# ML estimates for known or invented materials

Mo in Im-3m, dilute Pt solute / ML-DFT-r2SCAN / solution energy relative to the elemental solute 0.33 eV
CdBa on amorphous ZrO2 / ML-DFT-r2SCAN (remark: a learned potential made the glass; this method failed a lab check) / EWF 3.54 eV
lanthanum indate/Y₀.₅Bi₀.₅Ga₀.₇₅Lu₀.₂₅O₃ heterostructure on a (001) SrZrO₃ substrate / an ML model of a dielectric-dependent hybrid + spin-orbit coupling (remark: this method failed a lab check) / barrier height for holes going from the first layer to the second layer -0.63 eV
Bi14 Mo1 S12 Sb8 Y1 in P3̄1c / ML-DFT-HSE06 / estimated band gap 0.42 eV